Machine-learning estimates, not calculations

Q: What does ML-predicted r²SCAN+rVV10 give for Mo$_{3}$Si(111)/Ga(001)?
A: The work of separation is 3.43 J/m².